| compound | space group | system | theory | remark | result |
|---|---|---|---|---|---|
| TmB3C3 | P-62m, #189 | - | ML-r²SCAN | - | modulus of rigidity (G) 120 GPa |
| monolayer ZrS2 on Ta2Se | - | - | ML-r²SCAN+rVV10 with HSE06 band edges | this method failed a lab check | Schottky barrier to the conduction band 0.26 eV |
| K2ZrTeO6 | Fm-3m, #225 | (331)-oriented surface, from the bulk band edges | ML-r²SCAN | - | ionisation energy 6.21 eV |
| Y2ScZn | Imm2, #44 | - | ML-r²SCAN | - | E_f -0.15 eV/atom |
| P32H22O2 | P-1, #2 | - | ML-r²SCAN+rVV10 | - | electron effective mass m* 2.51 m0 |
| In2AlSb3 | Imm2, #44 | (121)-oriented surface | ML-r²SCAN+rVV10 | - | ionisation energy 4.88 eV |
| Ca5Cu2 | C2/c, #15 | (100)-oriented surface | ML-r²SCAN | - | surface energy γ 0.58 J m-2 |
| As4Fe3 | Pnnm | (120) surface | ML-PBEsol | - | surface energy γ 1.56 J m-2 |
| Sr3Ag2Rh9 | Immm, #71 | neutral silver vacancy defect, Ag-rich conditions | ML-r²SCAN | - | formation energy 1.01 eV |
| β-Al0.5In0.25Ga1.25O3/β-Ga0.75Al1.25O3 heterojunction, (010) orientation, at the in-plane lattice constant of β-Al1.25Ga0.75O3 | - | - | an ML model of a dielectric-dependent hybrid with spin–orbit coupling | this method failed a lab check | valence band discontinuity ΔEv (positive if higher in β-Al0.5In0.25Ga1.25O3) 0.24 eV |
| NaThAgAs2 | Pm | temperature: 300 | ML-r²SCAN+rVV10 | - | lattice contribution to the thermal conductivity at 300 K (directional average, single isotope per element, r2SCAN + BTE) 1.80 W/(m K) |
| Nb3Mn2Si3 | Cmcm, #63 | (021)-oriented surface | ML-r²SCAN | - | E_vac − EF 4.03 eV |